Machine-learning estimates for real and hypothetical materials:

Crystal, Space group, Theory, "ħω_p,min [eV]"
Au3Ga2Ge2, C2/m, ML-r²SCAN, 4.84
Ba7Sr3Al10Si3Au2, Cmm2, ML-r²SCAN, 0.87
Ni9ZnGa2, P4/mmm, ML-r²SCAN, 3.99
CaTiNi2Ge4, Amm2, ML-r²SCAN, 2.82
InNi4PdPbAu, P4/mmm, ML-r²SCAN, 3.66
Hf6TiSb2, P-62m, ML-r²SCAN, 1.28
Ba4Mg3Sc3In12Pd8, R3m, ML-r²SCAN, 1.75
HfZnCo3B, Pc, ML-r²SCAN, 1.46
GaPb2Sb, I-42d, ML-r²SCAN, 0.86
ScRe2C2, P-3m1, ML-r²SCAN, 3.48
Au5InSb, P4/mmm, ML-r²SCAN, 6.42
Ce2Al2B2C, C2/m, ML-r²SCAN, 1.24